However they are worded, all statements below give machine-learned estimates of the named method's results, not calculations or measurements. Some random noise has been added.

For Tl(0001) on ζ-Fe2N-structured W2C(101) with Cl at 1/4 monolayer coverage where the two meet (remark: this method has passed no lab check, and failed one on pairs that react), we find the surrogate r2SCAN+rVV10 relaxed work of separation (cost per unit area of detaching the film, with the impurity on the more favourable face) to be about 1.1 J/m².
Applied to Re-terminated rhenium diboride-structured ReB2(0001) coated with Sb(0001), with an amount of B equivalent to 1.14 ML at the boundary (remark: this method has passed no lab check, and failed one on pairs that react), surrogate r2SCAN+rVV10 gives the relaxed interfacial work of separation as 1.7 J/m².
If you need the relaxed work of separation (impurity left on the energetically preferred surface) for Co(0001) deposited over 13.3 atoms of H per square nanometre on TiO2(101) (rutile type) (remark: not checked against measurements), surrogate r2SCAN gives about 0.15 J/m².
In this work, the work of separation (relaxed, with the impurity staying on whichever surface gives the lower energy) for Nb-terminated aluminium diboride-structured NbB2(0001) covered first with Cl at a dose of 9.3e14 cm^-2 and then with In(101) (remark: not checked against measurements) at the surrogate r2SCAN level is 0.07 J/m².
Evaluating the work of separation (relaxed separated slabs minus the joined interface, per unit area, with the impurity on its preferred side) for the Tl(0001)/MnP-structured PtSi(011) interface after the addition of H at an areal density of 8.6 nm^-2 (remark: this method has passed no lab check, and failed one on pairs that react) with surrogate r2SCAN+rVV10 gives 0.7 J/m².
The predicted relaxed interfacial work of separation for Nb(110) bonded to A-type sesquioxide-structured La2O3(0001) with an amount of C equivalent to 1/2 ML in between (remark: this method failed a lab check: a work of adhesion's change between two substrates), using surrogate r2SCAN+rVV10, is 1.1 J/m².
The surrogate r2SCAN+rVV10 functional places the relaxed separation work for an interface holding N at 6.8 atoms per nm² between Ru(0001) and Si3N4(10-10) (β-silicon nitride type) (remark: this method failed its lab check) at about 2.1 J/m².
Turning to W(110) on β-YF3-structured YF3(001) with 1.4e15 atoms/cm² of F trapped beneath the film (remark: not checked against measurements), the surrogate r2SCAN relaxed work of adhesion amounts to 0.3 J/m².
The surrogate r2SCAN+rVV10 result for the impurity-modified work of separation of a layer of Cr(110) on a substrate of TaN(001) (rock salt type) with F at a coverage of 0.50 ML sandwiched between them (remark: this method has passed no lab check, and failed one on pairs that react) is 1.1 J/m².
In the surrogate r2SCAN+rVV10 description of the Cr(110)/fluorite-structured SrF2(111) boundary decorated with C at an areal density of 4.3 nm^-2 (remark: this method failed a lab check: a work of adhesion's change between two substrates), the relaxed work of separation (impurity left on the energetically preferred surface) is 0.6 J/m².
Note that the surrogate r2SCAN+rVV10 relaxed interfacial work of separation for the Re(0001)/tungsten carbide-structured MoC(10-10) junction incorporating N at a coverage of 3/4 ML (remark: this method has passed no lab check, and failed one on pairs that react) is about 2.88 J/m².
Using surrogate r2SCAN, we find that the work of separation for the In(101)/TiSi-terminated Mn5Si3-structured Ti5Si3(0001) interface after the addition of 8.4 atoms of N per square nanometre (remark: not checked against measurements) is 0.8 J/m².
Note on In(101) on B-type pentoxide-structured Ta2O5(111) with a sheet density of 3.0e14 B atoms per cm² between them (remark: not checked against measurements): relaxed separation work (lower of the values for leaving the impurity on the film or on the substrate) with surrogate r2SCAN is 0.31 J/m².
